Compound	Symmetry	Functional	Result
AgPtAsS2	Cmc21	ML-hybrid DFT (HSE06)	predicted direct band gap with SOC 0.93 eV
Ag5Cu8	I-43m	ML-DFT (r2SCAN)	reflectance at 550 nm 71.2 %